# Approximate values from a learned model for known or invented materials

[ML-r2SCAN+rVV10] Pb2GaCuTe2S3 [No. 59], at 300 K: lattice thermal conductivity without isotope scattering = 0.71 W/(m·K)
[ML-r2SCAN+rVV10] Sc2Ni2Sn4Te2O7 [Pnma], at 300 K: lattice thermal conductivity without isotope scattering = 2.18 W/(m·K)
[ML-DFT-r2SCAN] Li2UO4 [Pbam], at 300 K: lattice thermal conductivity without isotope scattering = 3.5 W/(m·K)
[ML-DFT-r2SCAN] Mn2CdGe3S6 [No. 2], at 300 K: lattice thermal conductivity without isotope scattering = 1.34 W/(m·K)
[ML-DFT-r2SCAN] BiGaO3 [No. 11], at 300 K: lattice thermal conductivity without isotope scattering = 4.3 W/(m·K)
[ML-DFT-r2SCAN] Ba2SnTiN4 [P4mm], at 300 K: lattice thermal conductivity without isotope scattering = 7.1 W/(m·K)
[ML-r2SCAN+U] Ca2CePbO6 [No. 36], at 300 K: lattice thermal conductivity without isotope scattering = 2.77 W/(m·K)
[ML-DFT-r2SCAN] PrIn7Se20 [No. 8]: κL (avg., isotopically pure, 300 K, r2SCAN-BTE) = 0.86 W/(m·K)
[ML-DFT-r2SCAN] Ca3Ga7CuSi2As10 [No. 121], temperature: 300: κL (avg., isotopically pure, 300 K, r2SCAN-BTE) = 1.82 W/(m·K)
[ML-DFT-r2SCAN] NaInHf2O6 [No. 8], temperature: 300: κL (avg., isotopically pure, 300 K, r2SCAN-BTE) = 4.3 W/(m·K)
[ML-DFT-r2SCAN] KCaVO4 [P212121], at 300 K: lattice thermal conductivity without isotope scattering = 1.47 W/(m·K)
[ML-r2SCAN+rVV10] ordered Cs0.75Rb0.25Br [No. 65], at 300 K: lattice thermal conductivity without isotope scattering = 0.74 W/(m·K)
[ML-r2SCAN+rVV10] Ag3NbO4 [No. 215], at 300 K: lattice thermal conductivity without isotope scattering = 1.01 W/(m·K)
[ML-DFT-r2SCAN] Be3ZnGa4As4Te4 [P2221]: κL (avg., isotopically pure, 300 K, r2SCAN-BTE) = 18.3 W/(m·K)
[ML-r2SCAN+rVV10] silver indium oxide [No. 84], at 300 K: lattice thermal conductivity without isotope scattering = 10.0 W/(m·K)
[ML-r2SCAN+rVV10] Cd2TeS [P3m1]: κL (avg., isotopically pure, 300 K, r2SCAN-BTE) = 3.8 W/(m·K)
[ML-DFT-r2SCAN] Ca4GeN4 [No. 2], temperature: 300: κL (avg., isotopically pure, 300 K, r2SCAN-BTE) = 4.9 W/(m·K)
[ML-DFT-r2SCAN] Be8Si8Sb8AsP7 [No. 160]: κL (avg., isotopically pure, 300 K, r2SCAN-BTE) = 47 W/(m·K)
[ML-r2SCAN+rVV10] MgAgInSe3 [No. 63], at 300 K: lattice thermal conductivity without isotope scattering = 0.77 W/(m·K)
[ML-DFT-r2SCAN] double perovskite Sr2NdTaO6, at 300 K: lattice thermal conductivity without isotope scattering = 2.28 W/(m·K)
[ML-r2SCAN+rVV10] Na15Li15Be5Te8S12 [No. 186], at 300 K: lattice thermal conductivity without isotope scattering = 1.28 W/(m·K)
[ML-r2SCAN+rVV10] Rb3K2AuSb2 [P31], temperature: 300: κL (avg., isotopically pure, 300 K, r2SCAN-BTE) = 0.40 W/(m·K)
[ML-DFT-r2SCAN] Sr2Y6Zr2O15 [No. 160], at 300 K: lattice thermal conductivity without isotope scattering = 4.4 W/(m·K)
[ML-r2SCAN+rVV10] Mg5H2Se3S3 [No. 2]: κL (avg., isotopically pure, 300 K, r2SCAN-BTE) = 2.58 W/(m·K)